Machine-learning estimates for materials that may not exist (not simulated directly)

ML-HSE06 hybrid DFT run on Li3SbS4 [Pmn21], (010) surface, from the bulk band edges finished: valence band maximum below the vacuum level = 6.90 eV
ML-HSE06 hybrid DFT run on Ga₂SeS₂ (110) surface [I4₁md], from the bulk band edges finished: valence band maximum below the vacuum level = 6.44 eV
ML-HSE06 hybrid DFT run on Au₂SiS₃ (100) surface [P2₁/c], from the bulk band edges finished: valence band maximum below the vacuum level = 6.25 eV
ML-r2SCAN meta-GGA run on RbGdMo2O8 [Pbcn], (100) surface, from the bulk band edges finished: valence band maximum below the vacuum level = 6.57 eV